Estimates for ideal, clean interfaces

When Pt3Sn(111) on TiO2-ended BaTiO3(001) (cubic perovskite structure) is calculated with ML-predicted r2SCAN+rVV10 (remark: this method failed a lab check: a work of adhesion's change between two substrates), the work of separation W_sep is 1.1 J m-2.
When Imm2 Cu2SnTe3(010) on I4/mcm Mo5Ge3(110) is calculated with ML-predicted r2SCAN+rVV10, the work of separation W_sep is 2.11 J m-2.
When Fm-3m Cu(111) on Fm-3m Cs2GeF6(111) is calculated with ML-predicted r2SCAN+rVV10 (remark: this method failed a lab check: work of separation), the work of separation W_sep is 0.22 J m-2.
When WC (101̄1) (P6̄m2)/K (110) (Im3̄m) is calculated with ML-predicted r2SCAN+rVV10, the work of separation W_sep is 0.95 J m-2.
We ran ML-predicted r2SCAN+rVV10 on HoTl (110) (Pm3̄m)/Ti₃Ge (101) (I4̄) and found that its work of separation W_sep is 2.6 J m-2.
We ran ML-predicted r2SCAN+rVV10 on Co (101̄1) (P6₃/mmc)/YNi₂ (100) (Fd3̄m) and found that its work of separation W_sep is 3.46 J m-2.
We ran ML-predicted r2SCAN+rVV10 on La (001) in contact with B-terminated ScB₂ (0001) (remark: this method has passed no lab check, and failed one on pairs that react) and found that its work of separation W_sep is 4.42 J m-2.
When Co₂MnSi (110) (Fm3̄m)/TiO₂ (101) (P4₂/mnm) is calculated with ML-predicted r2SCAN+rVV10 (remark: this method failed a lab check: work of separation), the work of separation W_sep is 1.21 J m-2.
When R-3m Ti5Al2C3(0001) on I4/mcm Hf2Si(101) is calculated with ML-predicted r2SCAN+rVV10, the work of separation W_sep is 3.69 J m-2.
We ran ML-predicted r2SCAN+rVV10 on P63/mmc Hf(0001) on P6/mmm NbAu2(11-20) and found that its work of separation W_sep is 4.41 J m-2.
We ran ML-predicted r2SCAN+rVV10 on I4/mmm Sr4P2O(001) on I-4 BAsO4(100) and found that its work of separation W_sep is 0.71 J m-2.
We ran ML-predicted r2SCAN+rVV10 on HfB₂ (101̄1) (P6/mmm)/W (110) (Im3̄m) and found that its work of separation W_sep is 4.95 J m-2.
We ran ML-predicted r2SCAN+rVV10 on Pnma Ru2Si(100) on Im-3m Cr(110) and found that its work of separation W_sep is 4.61 J m-2.
We ran ML-predicted r2SCAN+rVV10 on Er (0001) (P6₃/mmc)/4H SiC (101̄0) (remark: this method failed a lab check: work of separation) and found that its work of separation W_sep is 3.91 J m-2.
We ran ML-predicted r2SCAN+rVV10 on TiAl₃ (101) (I4/mmm)/LiF (100) (Fm3̄m) (remark: this method failed a lab check: work of separation) and found that its work of separation W_sep is 0.43 J m-2.
When Ti₂O₃ (112̄0) (R3̄c)/Hf₂S (0001) (P6₃/mmc) is calculated with ML-predicted r2SCAN+rVV10, the work of separation W_sep is 2.91 J m-2.